Estimates for ideal, clean interfaces

Compound & Functional & Remark & Work of separation [J/m²] \\
\hline
TiC(100)/TiSi(110) & ML-r2SCAN+rVV10 & - & 2.2 \\
Fe2B(101)/BaSnO3(100) & ML-r2SCAN+rVV10 & this method failed a lab check: work of separation & 1.8 \\